{"compound": "LaGa2PO3", "space_group": "Pna21", "method": "ML-r²SCAN", "largest clamped film e31f [C/m²]": 0.58}
{"compound": "Al4In3Ga2P9", "space_group": "Cc", "method": "ML-r2SCAN+rVV10 and r2SCAN", "largest clamped film e31f [C/m²]": 0.055}
{"compound": "HfTi2Rh4Sb4", "space_group": "I-42m", "method": "ML-r²SCAN", "largest clamped film e31f [C/m²]": 0.46}
{"compound": "BeNiV4O12", "space_group": "C2", "method": "ML-r2SCAN+U and HSE06", "largest clamped film e31f [C/m²]": 0.166}
{"compound": "Ag2ZnGeTe2S2", "space_group": "C2", "method": "ML-r2SCAN+rVV10 and r2SCAN", "largest clamped film e31f [C/m²]": 0.263}
{"compound": "TeS", "space_group": "Fmm2", "method": "ML-r2SCAN+rVV10 and r2SCAN", "largest clamped film e31f [C/m²]": 0.79}
{"compound": "SrCaWCrO5", "space_group": "C2", "method": "ML-r2SCAN+U and HSE06", "largest clamped film e31f [C/m²]": 0.73}
{"compound": "Ag2ZnI4", "space_group": "Pmn21", "method": "ML-r2SCAN+rVV10 and r2SCAN", "largest clamped film e31f [C/m²]": 0.197}